Estimated by a model fitted to DFT

| Crystal | Method | Remark | Work of separation [J/m²] |
|---|---|---|---|
| P4/mmm Ba2Nb5O9 (001) grown on I4_1/amd YPO4 (110) | ML-r2SCAN+rVV10 | this method failed a lab check: work of separation | 0.91 |
| Pna21 ZnCl2(110) on I4/m CsAgO(100) | ML-r2SCAN+rVV10 | - | 0.88 |
| I4/mmm SnF4(001) on I-42d CuInSe2(101) | ML-r2SCAN+rVV10 | - | 0.25 |
| P2_1/c Ca3WO6 (010) grown on Fm-3m CeO2 (110) | ML-r2SCAN+rVV10 | - | 1.41 |
| Fm-3m MgO(100) on F-43m TbNiSb(100) | ML-r2SCAN+rVV10 | - | 0.8 |
| Pnma YCuS2 (100) grown on P4/nmm CaHI (001) | ML-r2SCAN+rVV10 | - | 0.25 |
| I4/mcm Cr5B3 (101) grown on P6_3/mmc NiAs (10-11) | ML-r2SCAN+rVV10 | - | 3.8 |
| P3_121 IrGe4 (0001) grown on Cmcm Nb2B3 (010) | ML-r2SCAN+rVV10 | - | 3.53 |
| Pm-3m RuAl (110) grown on Cc Cu2GeS3 (010) | ML-r2SCAN+rVV10 | this method failed a lab check: work of separation | 2.54 |
| Cmcm ScSi (111) grown on P4/mmm TaRu (101) | ML-r2SCAN+rVV10 | - | 3.39 |
| Pm-3m LaZn(110) on Fm-3m HfO2(110) | ML-r2SCAN+rVV10 | this method failed a lab check: work of separation | 2.7 |
| Cmc2_1 BaZnF4 (010) grown on Cmcm TlI (010) | ML-r2SCAN+rVV10 | - | 0.28 |
| Cmcm NiB (010) grown on P6/mmm ScB2 (11-20) | ML-r2SCAN+rVV10 | - | 3.3 |
| P-6m2 LiPd (10-10) grown on P-6m2 NbN (10-12) | ML-r2SCAN+rVV10 | - | 3.3 |
| P4/nmm CuMnAs (100) grown on P2_13 CoSi (100) | ML-r2SCAN+rVV10 | - | 2.64 |
| Ag(111) on Li2CO3(001) (zabuyelite structure) | ML-r2SCAN+rVV10 | this method failed a lab check: a work of adhesion's change between two substrates | 0.42 |
| I4/mcm Ta2B (101) grown on P6_3mc MoN (10-10) | ML-r2SCAN+rVV10 | - | 4.56 |
| P6/mmm YGa2(0001) on P4/mmm CuAu(110) | ML-r2SCAN+rVV10 | - | 3.1 |
| Fd-3m LaMg2 (100) grown on P6_3/mmc Tm (0001) | ML-r2SCAN+rVV10 | - | 2.1 |
| I4/mmm VNi3(001) on F-43m GaN(110) | ML-r2SCAN+rVV10 | this method failed a lab check: work of separation | 3.29 |
| P-3m1 Sm2O2S(01-11) on Pnma BaCu2Se2(001) | ML-r2SCAN+rVV10 | - | 0.88 |
| I-42d ZnSiAs2 (110) grown on Fd-3m La2Zr2O7 (110) | ML-r2SCAN+rVV10 | - | 0.86 |
| P4/mbm Nb3B2(110) on Pca21 ZrO2(110) | ML-r2SCAN+rVV10 | this method failed a lab check: work of separation | 2.29 |
| Pm-3m TbHg (100) grown on Pm-3m YAg (100) | ML-r2SCAN+rVV10 | - | 2.82 |
| Im-3m Na(110) on Fm-3m Ir2P(111) | ML-r2SCAN+rVV10 | - | 1.83 |
| P6_3/mmc Ti2InN (0001) grown on P4/nmm ZrS (001) | ML-r2SCAN+rVV10 | - | 2.98 |
| Pnnm CuSe2 (001) grown on Pm-3m PdCu3 (110) | ML-r2SCAN+rVV10 | - | 2.11 |
| P63/mcm Hf5Ge3(0001) on P-3m1 TiTe2(0001) | ML-r2SCAN+rVV10 | - | 1.8 |
| R-3m NaLuS2 (10-14) grown on I4_1/amd In2S3 (001) | ML-r2SCAN+rVV10 | - | 0.95 |
| Fm-3m CoSi2 (111) grown on I4/mcm Mo5Ge3 (110) | ML-r2SCAN+rVV10 | - | 3.49 |
| Fd-3m YNi2 (100) grown on C2/m TaSb2 (20-1) | ML-r2SCAN+rVV10 | - | 2.5 |
| P4_132 Ta3Al2C (110) grown on Pm-3m Pd3Sn (110) | ML-r2SCAN+rVV10 | - | 4.66 |